Machine-learning estimates, not calculations

cubic Pb(100)/tetragonal AgGaTe₂(110) was studied in ML-r²SCAN+rVV10 (remark: this method failed a lab check: work of separation), where its work of separation (WoS) equals 0.5 J/m².

rhombohedral KLaS₂(101̄4)/tetragonal Cu₂CdGeTe₄(001) was studied in ML-r²SCAN+rVV10, where its work of separation (WoS) equals 0.62 J/m².

cubic ZrB₁₂(100)/monoclinic TaSb₂(101̄) was studied in ML-r²SCAN+rVV10, where its work of separation (WoS) equals 1.45 J/m².

hexagonal YGa₂(0001)/rhombohedral Al₂O₃(0001) was studied in ML-r²SCAN+rVV10 (remark: this method failed a lab check: work of separation), where its work of separation (WoS) equals 2.08 J/m².